Estimates, from a fitted model

compound | ML-estimated band gap [eV]
Ba2 Pb1 S4 1.83
H1 Hg1 K2 P1 S5 2.84
LiGa0.78In0.22Se2 2.95
C1 K1 O3 Rb1 5.82
LiRu0.5Nb0.5O3 1.47
Na2 S4 Sn1 Zn1 2.59
Tl0.87In0.9Sn0.13Se2 (I4/mcm) 1.60
Cu2Zn0.71Cd0.29SnS4 1.44